ML-r²SCAN+rVV10 gives In4Ge3O12 [P-1] a K_0 of 189 GPa.
ML-DFT-r2SCAN gives Y6Ga18Ir5 [Pm] a K_0 of 110 GPa.
ML-DFT-PBEsol gives La3Ta3Be6Pt6N7 [I4/mmm] a K_0 of 203 GPa.
ML-DFT-r2SCAN predicts that K4Ac2O5 [P-1] has a K_0 of 44.5 GPa.